Output of a DFT surrogate for real and hypothetical materials

| compound | symmetry | method | formation energy per atom [eV per atom] |
|---|---|---|---|
| CsKLaYS4 | No. 148 | ML-r2SCAN+rVV10 | -2.17 |